Estimates, from a fitted model

Using CaLa3Ti2HO9? Its ML-estimated volume per atom is 12.45 Å³/atom.

Using Cs2 F6 Fe1 K1? Its ML-estimated volume per atom is 18.26 Å³/atom.

Using As2 O7 Pb4? Its ML-estimated Young modulus is 42.1 GPa.

Using Ir1 Mo1 Te4 (Pmn2$_{1}$)? Its ML-estimated maximum zone-centre phonon frequency is 7.7 THz.